ML estimates for materials that may not exist

ML-r2SCAN+rVV10 with HSE06 band edges gives zircon-type HfSiO4(100)/cubic ZrO2(110) a valence band offset (film relative to the substrate) of -0.9 eV.
ML-r2SCAN+rVV10 with HSE06 band edges predicts that P42/nmc HfO2(001) on R-3m UO2F2(0001) has a valence band offset (film relative to the substrate) of 1.0 eV.
ML-r2SCAN+rVV10 with HSE06 band edges gives orthorhombic ZnAs(010)/orthorhombic Si2N2O(110) a valence band offset (film relative to the substrate) of 2.4 eV.
ML-r2SCAN+rVV10 with HSE06 band edges gives Fd-3m La2Hf2O7(110) on I4/mmm BaO2(001) a valence band offset (film relative to the substrate) of -0.9 eV.
ML-r2SCAN+rVV10 with HSE06 band edges gives trigonal Ge2As2Te5(0001)/mullite-type Bi2Al4O9(100) a valence band offset (film relative to the substrate) of 1.1 eV.
ML-r2SCAN+rVV10 with HSE06 band edges predicts that cubic InP(110)/tetragonal CaHCl(001), lattice match 2 has a valence band offset (film relative to the substrate) of 1.9 eV.
ML-r2SCAN+rVV10 with HSE06 band edges predicts that cubic SiGe(110)/orthorhombic Sr3GeO(100) has a valence band offset (film relative to the substrate) of -0.2 eV.
ML-r2SCAN+rVV10 with HSE06 band edges gives tetragonal SnO(001)/tetragonal Ba2OTe(001) a valence band offset (film relative to the substrate) of 0.4 eV.
ML-r2SCAN+rVV10 with HSE06 band edges predicts that cubic NaCl(100)/tetragonal BaSe3(100) has a valence band offset (film relative to the substrate) of -2.3 eV.
ML-r2SCAN+rVV10 with HSE06 band edges predicts that cubic Mg2Si(110)/half-Heusler TmNiSb(100) (remark: 4f levels left out) has a valence band offset (film relative to the substrate) of -0.2 eV.
ML-r2SCAN+rVV10 with HSE06 band edges gives Fm-3m Cs2TeCl6(100) on F-43m AlSb(110) a valence band offset (film relative to the substrate) of -2.2 eV.
ML-r2SCAN+rVV10 with HSE06 band edges predicts that triclinic HfZrO4(001) [baddeleyite (001)]/zinc-blende BN(110) has a valence band offset (film relative to the substrate) of -1.4 eV.
ML-r2SCAN+rVV10 with HSE06 band edges gives Pm-3m Ca3SnO(110) on I-42d CuGaSe2(110) a valence band offset (film relative to the substrate) of 1.3 eV.
ML-r2SCAN+rVV10 with HSE06 band edges predicts that C2/c Ta2O5(100) on P63/mmc YSF(0001) has a valence band offset (film relative to the substrate) of -1.9 eV.
ML-r2SCAN+rVV10 with HSE06 band edges gives Pa-3 RuSe2(100) on I-42d CuBSe2(110) a valence band offset (film relative to the substrate) of -0.5 eV.
ML-r2SCAN+rVV10 with HSE06 band edges predicts that cubic BaSe(100)/zircon-type HfSiO4(101) has a valence band offset (film relative to the substrate) of 2.6 eV.
ML-r2SCAN+rVV10 with HSE06 band edges gives rhombohedral Bi2Se3(0001)/hexagonal MgTe(10-10) a valence band offset (film relative to the substrate) of -0.2 eV.
ML-r2SCAN+rVV10 with HSE06 band edges predicts that Fm-3m HgF2(110) on I-42d CuInS2(110) has a valence band offset (film relative to the substrate) of -1.9 eV.
ML-r2SCAN+rVV10 with HSE06 band edges gives orthorhombic K2PtS2(011)/tetragonal CuInS2(101) a valence band offset (film relative to the substrate) of 0.3 eV.
ML-r2SCAN+rVV10 with HSE06 band edges gives trigonal CaMg2Sb2(10-11)/orthorhombic As2SO6(001) a valence band offset (film relative to the substrate) of 4.3 eV.
ML-r2SCAN+rVV10 with HSE06 band edges predicts that cubic Xe(111)/trigonal Ho2O2Se(0001) (remark: 4f levels left out) has a valence band offset (film relative to the substrate) of -3.5 eV.
ML-r2SCAN+rVV10 with HSE06 band edges predicts that rhombohedral NaYS2(0001)/monoclinic Bi2In4S9(001) has a valence band offset (film relative to the substrate) of 0.0 eV.
ML-r2SCAN+rVV10 with HSE06 band edges predicts that P-3m1 MgCl2(0001) on Imma Ca3GeO(011) has a valence band offset (film relative to the substrate) of -6.3 eV.
ML-r2SCAN+rVV10 with HSE06 band edges gives Fm-3m SrF2(111) on R-3m CaGa2As2(10-14) a valence band offset (film relative to the substrate) of -7.1 eV.
ML-r2SCAN+rVV10 with HSE06 band edges predicts that chalcopyrite AgInTe2(001)/cubic ZnSe(110) has a valence band offset (film relative to the substrate) of 0.8 eV.
ML-r2SCAN+rVV10 with HSE06 band edges gives cubic ZrO2(111)/tetragonal NbO2(100) a valence band offset (film relative to the substrate) of -3.0 eV.
ML-r2SCAN+rVV10 with HSE06 band edges predicts that orthorhombic V2MoO8(010)/rhombohedral GeSb2Te4(0001) has a valence band offset (film relative to the substrate) of -2.2 eV.
ML-r2SCAN+rVV10 with HSE06 band edges gives orthorhombic SrCaGe(100)/orthorhombic Bi2S3(100) a valence band offset (film relative to the substrate) of 1.6 eV.
ML-r2SCAN+rVV10 with HSE06 band edges gives monoclinic Li3TaO4(010)/rhombohedral Ba2PCl(10-14) a valence band offset (film relative to the substrate) of -3.6 eV.
ML-r2SCAN+rVV10 with HSE06 band edges gives rhombohedral Sb2Te2Se(0001)/monoclinic Nb2O5(100) a valence band offset (film relative to the substrate) of 3.7 eV.
ML-r2SCAN+rVV10 with HSE06 band edges gives cubic ZrO2(111)/rock-salt NiO(100) a valence band offset (film relative to the substrate) of -1.4 eV.
ML-r2SCAN+rVV10 with HSE06 band edges predicts that I4/mmm Rb2CaH4(001) on Pnma CaSc2O4(100) has a valence band offset (film relative to the substrate) of 0.4 eV.